Surrogate-model predictions for materials that may not exist:

At the ML-r²SCAN level, CaAgMg3 (I4mm) shows a ħω_p of 6.1 eV.
According to ML-r²SCAN, without spin-orbit coupling, over all directions, TlYS2 (P-3m1, #164) has a m_e* of 0.8 m0.